Estimated by a model fitted to DFT

ML-HSE gives the Ta$_\text{Zr}$–Y$_\text{Zr}$ pair in ordered Hf$_{0.5}$Zr$_{0.5}$O$_{2}$ (Pc) (ordered alloy structure) a binding energy (positive if they attract) (Ta_Zr(+1) + Y_Zr(0) → Ta_Zr–Y_Zr(+1)) of 0.08 eV.

surrogate r²SCAN predicts that V$_\text{Hf}$-mediated Y$_\text{Hf}$ diffusion in monoclinic HfO$_{2}$ (q=-5) has a migration barrier of 2.73 eV.